# Machine-learning estimates for materials that may not exist

[ML-DFT-r2SCAN] Li2CdCl4 [P4122]: shear modulus = 12.7 GPa